Machine-learning estimates, not calculations

We ran ML-predicted DFT (r2SCAN) on diffusion of the S_As-V_As complex in gallium(III) arsenide (GaAs) (q = -1) and found that its migration barrier is 2.63 eV. When a pair made of P replacing O and Ti replacing Be in wurtzite beryllia (space group P6₃mc) is calculated with surrogate hybrid DFT (HSE06), the binding energy (positive if they attract) (P_O(0) + Ti_Be(+2) → P_O–Ti_Be(+2)) is 1.23 eV. We ran surrogate hybrid DFT (HSE06) on a pair made of Fe replacing Zr and interstitial vanadium in monoclinic zirconium oxide (remark: shallow levels aren't counted) and found that its transition level above valence band (+2/+1) is 2.12 eV. We ran ML-predicted DFT (r2SCAN) on Mo migration by the interstitial mechanism in ZnO (space group P63mc) (wurtzite, charge +3) and found that its migration barrier is 1.21 eV. We ran surrogate hybrid DFT (HSE06) on Ni on La's site next to interstitial Mn in rhombohedral LaAlO3 (space group R-3c) and found that its binding energy (positive if they attract) (between neutral defects) is 4.3 eV. We ran ML-hybrid DFT (HSE06) on a pair made of Y replacing Ga and Zr replacing Ga in gallium antimonide (GaSb) and found that its binding energy (positive if they attract) (Y_Ga(0) + Zr_Ga(+1) → Y_Ga–Zr_Ga(+1)) is 0.02 eV. We ran estimated hybrid DFT (HSE06) on a pair made of Ga replacing Al and interstitial Mn in theta-aluminium oxide and found that its binding energy (positive if they attract) (Ga_Al(0) + Mn_i(0) → Ga_Al–Mn_i(0)) is 0.15 eV. We ran surrogate hybrid DFT (HSE06) on S migration by the interstitial mechanism in InP (space group F-43m) (zinc-blende, charge -2) and found that its migration barrier is 1.14 eV.